LuCu2Ru2(112) surface in I4/mmm by ML-RPBE => DFT (RPBE) adsorption energy for O* -0.8 eV
ZrV5C4(100) surface in C2/m by ML-r²SCAN => E_vac − EF 4.0 eV
amorphous Zr0.8Nb0.2O2.1 on monolayer MoSe2 by ML-r2SCAN with hybrid band edges (remark: a learned potential made the glass; this method failed a lab check) => electron barrier height 0.9 eV
Fe63Y22B15 glass (at.%) by ML-r²SCAN (remark: a learned potential made the glass) => mass per unit volume 6.2 g cm⁻³
CsSbWO6 in Imma by ML-r²SCAN => me* 1.3 m_0
Mg5InGa6 in Immm by ML-r²SCAN => Drude plasma energy ħΩ_p 8.5 eV
1L-MoSSe (Se side down) in contact with Y(10-10) by ML-r2SCAN+rVV10 => unrelaxed work of separation W_sep 1.8 J m-2
AlP0.25As0.75/Ge0.46875Si0.53125 heterostructure, strained to Ge (110) by ML-HSE06+SOC (remark: this method failed a lab check) => band offset CBM(Si0.53125Ge0.46875) − CBM(AlAs0.75P0.25) -0.1 eV
Pt2Si deposited on SiGe(110) by ML-r²SCAN => interfacial energy 0.6 J m-2
PbSnO3/LaY0.5Ga0.5O3 heterostructure, strained to Ba0.5Pb0.5Sn0.5Ti0.5O3 (001) by an ML model of a dielectric-dependent hybrid+SOC (remark: this method failed a lab check) => band offset CBM(LaGa0.5Y0.5O3) − CBM(PbSnO3) 3.1 eV
a-HfSiO4 covered by crystalline MoC by ML-r²SCAN (remark: a learned potential made the glass; this method failed a lab check) => effective work function (EWF) 4.5 eV
HfZr5C5(11-20) surface in R3m by ML-RPBE => DFT (RPBE) adsorption energy for H* -1.1 eV
TiZn2GeMoO9 in P-1 by ML-r²SCAN => ΔHf -2.2 eV atom⁻¹
Ti2Nb5Tc(010) surface in Pmm2 by ML-r²SCAN => specific surface energy 2.3 J m-2
Rb4HfO4 in P21/c, (100) surface by ML-r²SCAN => IP 3.1 eV
amorphous (Ta2O5)0.421(Sc2O3)0.231(SiO2)0.347 by ML-r²SCAN (remark: a learned potential made the glass) => per-atom formation energy -3.1 eV atom⁻¹
amorphous Ta0.9Sc0.1O2.4 on 4H-SiC by ML-r2SCAN with hybrid band edges (remark: a learned potential made the glass; this method failed a lab check) => electron barrier height 0.4 eV
MgSr2RhTe5(013) surface in Immm by ML-r²SCAN => specific surface energy 0.4 J m-2
1L-arsenene in contact with Pd(111) by ML-r2SCAN+rVV10 with HSE06 band edges (remark: this method failed a lab check) => n-type Schottky barrier height 1.0 eV
HfZr5Nb2Ni6Rh4 in Cmm2 by ML-r²SCAN => Drude plasma energy ħΩ_p 3.0 eV
AuInBi in P-1 by ML-r²SCAN => predicted E_gap 0.0 eV
chalcopyrite ZnSiSb2 by ML-HSEsol => electronic contribution to the dielectric constant 13
Ni3FeSi4 in P-1 by ML-r²SCAN => shear modulus G 98 GPa
a-HfSiBaOx (Hf:Si:Ba = 41:40:19) by ML-r²SCAN (remark: a learned potential made the glass) => εs 11